Within ML-HSE06 + spin-orbit coupling, Sn0.125Ge0.875/Ge0.21875Si0.78125 (substrate: Si0.5Ge0.5(001)) is found to have an estimated first layer's gap of 0.289 eV.
Within ML-r²SCAN+rVV10, Pa2CI in R-3m is found to have a Young's modulus of 126 GPa.